ML estimates for known or invented materials (not calculations)

We ran ML-r2SCAN meta-GGA on a dilute Se solute in Ti (P63/mmc) and found that its heat of solution from its element is -1.10 eV.

When FeB4 on 4H-SiC(0001) is calculated with ML-r2SCAN meta-GGA, the interface energy is 1.87 J/m².

When a (11$\bar{2}$0)-oriented surface of Ge$_{7}$In$_{2}$ (P$\bar{3}$1m, no. 162) is calculated with ML-r2SCAN+rVV10, the work function is 4.53 eV.

We ran ML-r2SCAN meta-GGA on MnAuSb$_{2}$ (P4/nmm, no. 129) and found that its phonon-limited resistivity at 300 K is 30.0 μΩ cm.

When amorphous Se$_{56}$Ge$_{25}$Te$_{12}$Ga$_{7}$ is calculated with ML-r2SCAN+D3 (remark: a learned potential made the glass), the formation energy is -0.20 eV/atom.

We ran ML-r2SCAN meta-GGA on BeZnS$_{2}$ (P$\bar{4}$m2, no. 115) (temperature: 300) and found that its mean lattice thermal conductivity with one isotope of each element at 300 K by the Boltzmann equation in r2SCAN is 32.3 W/(m K).

When a MgB$_{2}$/GaN(000$\bar{1}$) Schottky contact is calculated with ML-r2SCAN meta-GGA, the interface energy is 0.41 J/m².